Surrogate-model predictions

Pmn21 WTe2(001) on P63/mmc Lu(10-11); surrogate r2SCAN+rVV10; work of interfacial separation 1.96 J/m^2
hexagonal HfB2 (0001)/cubic TaIr3 (111) stack; surrogate r2SCAN+rVV10; work of interfacial separation 6.02 J/m^2
cubic K (100)/trigonal Ti2O (01-11) stack; surrogate r2SCAN+rVV10; work of interfacial separation 0.58 J/m^2
hexagonal Mo2GaC (0001)/cubic SnF3 (100) stack; surrogate r2SCAN+rVV10 (remark: this method failed a lab check: work of separation); work of interfacial separation 0.59 J/m^2
hexagonal VP (10-10)/orthorhombic AlInN2 (010) [wurtzite (10-10)] stack; surrogate r2SCAN+rVV10 (remark: this method failed a lab check: work of separation); work of interfacial separation 1.77 J/m^2
I4/mmm Sr4P2O(101) on P3121 B2O3(01-11); surrogate r2SCAN+rVV10; work of interfacial separation 1.11 J/m^2
rhombohedral InF3 (01-12)/tetragonal MgSiAs2 (100) stack; surrogate r2SCAN+rVV10; work of interfacial separation 1.63 J/m^2
CoAl (110) coating on K-terminated KMgF3 (001); surrogate r2SCAN+rVV10 (remark: this method failed a lab check: a work of adhesion's change between two substrates); work of separation (WoS) 0.3 J/m^2
Im-3m Mo(100) on Ia-3 La2O3(110); surrogate r2SCAN+rVV10 (remark: this method failed a lab check: work of separation); work of interfacial separation 1.64 J/m^2
hexagonal AlTi4N3 (0001)/cubic YbHg (110) stack; surrogate r2SCAN+rVV10; work of interfacial separation 2.87 J/m^2
orthorhombic Cr3C (010)/cubic TiIr3 (100) stack; surrogate r2SCAN+rVV10; work of interfacial separation 6.53 J/m^2
tetragonal RbAlF4 (001)/orthorhombic Ca3VN3 (100) stack; surrogate r2SCAN+rVV10; work of interfacial separation 0.4 J/m^2
Al3Sc (111) coating on NaF (001); surrogate r2SCAN+rVV10 (remark: this method failed a lab check: a work of adhesion's change between two substrates); work of separation (WoS) 0.39 J/m^2
TaN (11-20) [P-6m2]/cubic TaIr3 (110) stack; surrogate r2SCAN+rVV10; work of interfacial separation 4.84 J/m^2
tetragonal HfSiO4 (101)/tetragonal Bi2OS2 (001) stack; surrogate r2SCAN+rVV10; work of interfacial separation 0.66 J/m^2
hexagonal TaS2 (0001)/cubic Mg2Si (111) stack; surrogate r2SCAN+rVV10 (remark: this method failed a lab check: work of separation); work of interfacial separation 1.17 J/m^2